Surrogate-model predictions

formula, space group, case, theory, remark, (4+/3+) transition level above the valence band [eV]
4H-SiC, P63mc, Ru on C's site next to Si on C's site, ML-hybrid DFT (HSE06), shallow levels aren't counted, 0.49